Compound	Symmetry	Theory	Bulk modulus [GPa]
SiZn4	Cmmm, No. 65	ML-DFT-r2SCAN	80
BiNb5S2	I4/mmm, No. 139	ML-r2SCAN+rVV10	84
Al2Au2Ba	I4/mmm, No. 139	ML-DFT-r2SCAN	67
GeKO5Ta	P-1, No. 2	ML-DFT-r2SCAN	74
Al2Ge3Si7V15	P3, No. 143	ML-r2SCAN+D4	180
Fe5Mo3Zr4	Amm2, No. 38	ML-DFT-r2SCAN	150
CoCs2Ga3IrMg6	P-1, No. 2	ML-DFT-r2SCAN	23.6
Ir2PdTa	P4/mmm, No. 123	ML-DFT-r2SCAN	306
HfGe2N4	P4122	ML-DFT-r2SCAN	227
Ca2GaPd	R3m, No. 160	ML-r2SCAN+rVV10	29.7
BiHoMn4O12Sr2	P1, No. 1	ML-DFT-r2SCAN	169
PrNd3	I4/mmm	ML-DFT-r2SCAN	29.6
CrCuO6Pt	C2/c, No. 15	ML-DFT-r2SCAN	147
CuTe3TiTl	Cmcm, No. 63	ML-DFT-r2SCAN	32.6
ScZn12	I4/mmm	ML-DFT-r2SCAN	98
CsMo3Br3F4	P-31c	ML-r2SCAN+U+rVV10	16.6